Machine-learning estimates, not calculations

Fm-3m BaF2(110) on R-3c NdAlO3(10-14) by ML-estimated r2SCAN+rVV10 → ideal work of separation 0.92 J m-2
NbIr$_3$(111) [Pm-3m]/PbTiO$_3$(100) [P4mm] by ML-estimated r2SCAN+rVV10 (remark: this method failed a lab check: work of separation) → ideal work of separation 2.02 J m-2
Zr$_3$Al$_3$C$_5$(0001) [P6$_3$/mmc]/InGaP$_2$(112) [P-4m2] [zincblende (110)] by ML-estimated r2SCAN+rVV10 (remark: this method failed a lab check: work of separation) → ideal work of separation 2.03 J m-2
TiRe(100) [Pm-3m]/VTc(111) [Pm-3m] by ML-estimated r2SCAN+rVV10 → ideal work of separation 6.07 J m-2
Ru$_5$Si$_3$(010) [Pbam]/GaGeTe(0001) [R-3m] by ML-estimated r2SCAN+rVV10 (remark: this method failed a lab check: work of separation) → ideal work of separation 0.87 J m-2
Au(111) [Fm-3m]/NbN(10-11) [P-6m2] by ML-estimated r2SCAN+rVV10 → ideal work of separation 3.35 J m-2
Be(0001)/Mg-terminated aluminium diboride-structured MgB$_2$(0001) by ML-estimated r2SCAN+rVV10 (remark: this method has passed no lab check, and failed one on pairs that react) → ideal work of separation 2.41 J m-2
LaOBr(001) [P4/nmm]/Sb$_2$Se$_3$(100) [Pnma] by ML-estimated r2SCAN+rVV10 → ideal work of separation 0.16 J m-2